Calculated results with some random noise added

At the approximate HSE06 level, the H interstitial neighboring a substitutional N impurity at the O site in zircon-type HfSiO<sub>4</sub> (remark: N_O–H_i(+6) may not be converged; the host may rearrange around N_O–H_i(+6)) shows a transition level above valence band (+6/+2) of 0.9 eV.
At the approximate HSE06 level, the H interstitial neighboring a substitutional Zn impurity at the Al site in alpha-Al<sub>2</sub>O<sub>3</sub> shows a binding energy (positive if they attract) (Zn_Al(-1) + H_i(+1) → Zn_Al–H_i(0)) of 0.42 eV.